Task: estimate the ML-r2SCAN+rVV10 result for Be$_{3}$Ag$_{6}$SnGe$_{2}$S$_{12}$ (space group I$\bar{4}$).
Answer: zero point energy 42 meV/atom

Task: estimate the ML-r2SCAN result for CaBe$_{2}$(PO$_{4}$)$_{2}$ (space group P$\bar{1}$).
Answer: zero point energy 103 meV/atom

Task: estimate the ML-r2SCAN result for TlZrS2F (space group P21/m).
Answer: zero point energy 34 meV/atom

Task: estimate the ML-r2SCAN result for Ba$_{2}$CrTiSe$_{6}$ (space group C2/m).
Answer: zero point energy 24 meV/atom

Task: estimate the ML-r2SCAN result for AsPtO (space group P2$_{1}$3).
Answer: zero point energy 43 meV/atom

Task: estimate the ML-r2SCAN result for Mg$_{2}$SnS$_{4}$ (space group Pnma).
Answer: zero point energy 40 meV/atom

Q: What does ML-r2SCAN give for Y3BiO7 (space group P-1)?
A: The zero point energy is 60 meV/atom.

Q: What does ML-r2SCAN give for BaLa$_{2}$BeS$_{5}$ (space group I4/mcm)?
A: The zero point energy is 37 meV/atom.

Q: What does ML-r2SCAN give for CsBO$_{2}$ (space group R$\bar{3}$c)?
A: The zero point energy is 90 meV/atom.

Task: estimate the ML-r2SCAN+U result for Li$_{3}$BiNi$_{2}$O$_{6}$ (space group Fddd).
Answer: zero point energy 61 meV/atom

Task: estimate the ML-r2SCAN+U result for Zn$_{2}$TlO$_{4}$ (space group P4$_{1}$22).
Answer: zero point energy 54 meV/atom

Q: What does ML-r2SCAN give for Sr$_{2}$NBr (space group R$\bar{3}$m)?
A: The zero point energy is 31 meV/atom.

Q: What does ML-r2SCAN give for Bi$_{3}$GaO$_{6}$ (space group Cmc2$_{1}$)?
A: The zero point energy is 51 meV/atom.

Task: estimate the ML-r2SCAN result for BaLaY$_{3}$GeC$_{4}$ (space group I4/mmm).
Answer: zero point energy 46 meV/atom

Task: estimate the ML-r2SCAN+U+rVV10 result for KCdBr3 (space group P63/mmc).
Answer: zero point energy 17 meV/atom

Task: estimate the ML-r2SCAN result for Sc2MnSe4 (space group C2/m).
Answer: zero point energy 29 meV/atom

Q: What does ML-r2SCAN give for CsDySeS (space group Fdd2)?
A: The zero point energy is 24 meV/atom.

Task: estimate the ML-r2SCAN result for Na(C2H5O2F)(FO3) (space group Cc).
Answer: zero point energy 169 meV/atom

Task: estimate the ML-r2SCAN result for AgSmO$_{2}$ (space group Cc).
Answer: zero point energy 47 meV/atom

Q: What does ML-r2SCAN+rVV10 give for Sc$_{2}$S$_{5}$ (space group Immm)?
A: The zero point energy is 44 meV/atom.

Task: estimate the ML-r2SCAN result for Li4TiO4 (space group P-1).
Answer: zero point energy 77 meV/atom

Q: What does ML-r2SCAN give for Mn3Au20P6 (space group Fm-3m)?
A: The zero point energy is 22 meV/atom.

Task: estimate the ML-r2SCAN result for Mg$_{4}$CdO$_{5}$ (space group I4/m).
Answer: zero point energy 65 meV/atom

Task: estimate the ML-r2SCAN result for KYSiSe$_{4}$ (space group Pnma).
Answer: zero point energy 30 meV/atom

Task: estimate the ML-r2SCAN result for Ag$_{2}$ZnZrSe$_{2}$Te$_{2}$ (space group Pmn2$_{1}$).
Answer: zero point energy 22 meV/atom

Task: estimate the ML-r2SCAN result for MgAuF5 (space group P-1).
Answer: zero point energy 55 meV/atom

Q: What does ML-r2SCAN give for Ag3P11 (space group Cm)?
A: The zero point energy is 48 meV/atom.

Task: estimate the ML-r2SCAN result for Sr$_{2}$VZnO$_{2}$Be$_{2}$ (space group P3m1).
Answer: zero point energy 57 meV/atom

Task: estimate the ML-r2SCAN+U result for ABW-type CsCoPO$_{4}$ (space group P2$_{1}$/c).
Answer: zero point energy 76 meV/atom

Q: What does ML-r2SCAN+rVV10 give for Rb6AlS4 (space group P63mc)?
A: The zero point energy is 24 meV/atom.

Task: estimate the ML-r2SCAN result for KLi$_{6}$(BO$_{3}$)$_{2}$F (space group Pnma).
Answer: zero point energy 89 meV/atom

Task: estimate the ML-r2SCAN result for Rb$_{2}$PO$_{3}$F (space group Pnma).
Answer: zero point energy 66 meV/atom